Estimates, from a fitted model

Columns: ML-estimated bulk modulus K [GPa]; ML-estimated Debye temperature [K]; ML-estimated thermal conductivity k [W/(m K)]
HoRh₂B₂ (No. 15): 178 311 25.1
CsIF2: 15.2 137 0.69
PbTe0.9996Br0.0004: 41.1 169 2.22
gadolinium monoxide (GdO): 150 366 16.0
Cu₀.₉Zn₂.₁N₀.₉₈O₀.₀₅: 115 332 19.7
Ru3B: 307 439 17.7
SrCd₂Bi₂: 38.8 150 1.27
Fe₂Co: 171 472 111
Mg₃TiNiO₆: 154 674 3.46
InAg3F6: 57 190 0.98
Ca0.92Pr4Lu2.18Sn9.82: 61 214 9.1
Pb₂Sn: 43.5 121 19.1
In₀.₉₄Bi₀.₀₆: 40.6 116 24.3
P21 Zn(BrO3)2: 19.5 245 1.61
Ga₀.₈₂In₀.₁₈As₀.₂₈Sb₀.₇₂: 60 266 5.0
Gd2Si4N6C: 160 620 6.7
BaAs₁₂Ru₄ skutterudite: 128 350 3.75
FeCoNi₀.₈Cu₀.₂ (No. 225): 171 409 79
SrAs₂: 41.6 243 1.23
SeY2: 68 274 7.2
CuAs3: 68 288 4.58
ZnCo₂Sb: 144 325 21.3
Pr₂Re₃Ge₆: 135 283 5.2
Rb₃Co₂Sb₃: 20.8 148 1.51
YWC₂: 212 475 14.9
P63/mmc Fe0.6Ir0.4: 215 353 29.3
DyNO₄: 88 370 3.57
SmSi6Ge4: 86 395 17.0
FeCaCuO₄ (No. 63): 129 462 3.27
Zr₀.₈₈₃₅P₀.₀₄₆₅Te₂: 30.6 183 2.08
LuInMo₂: 131 264 22.2
CrPS: 70 447 8.2